Approximate values from a learned model.

ML-r2SCAN run on Mn8As3Se4 [C2/m, #12] finished: electron-phonon resistivity at 300 K = 92 μΩ-cm
ML-r2SCAN+U run on K3VCr3B6P2O25 [Pc, #7] finished: m_e* = 18.1 mₑ
ML-PBEsol run on Sr2Ga3Si4 [Cmc21, #36] finished: shear modulus = 34.0 GPa
ML-r2SCAN+rVV10 run on glassy strontium-germanium-selenium (19 at.% Sr, 51 at.% Ge and 30 at.% Se) (remark: a learned potential made the glass) finished: material density = 4.82 g/cm3
ML-r2SCAN run on glassy tantalum-silicon-boron (7 at.% Ta, 46 at.% Si and 47 at.% B) (remark: a learned potential made the glass) finished: formation energy E_f = 0.21 eV/atom
an ML model of a dielectric-dependent hybrid + SOC run on Ba0.5Pb0.5Zr0.5Sn0.5O3/potassium tantalate, coherently strained to (001)-oriented Ba0.5Pb0.5Zr0.5Sn0.5O3 (remark: this method failed a lab check) finished: valence-band edge of Ba0.5Pb0.5Zr0.5Sn0.5O3 above that of KTaO3 = 0.10 eV
ML-r2SCAN run on non-crystalline iron-cobalt-molybdenum-boron (44 at.% Fe, 17 at.% Co, 9 at.% Mo and 30 at.% B) (remark: a learned potential made the glass) finished: material density = 7.68 g/cm3
ML-HSE06 run on glassy (Al0.94Y0.06)2O3 (remark: a learned potential made the glass) finished: predicted band gap (tail states included) = 5.23 eV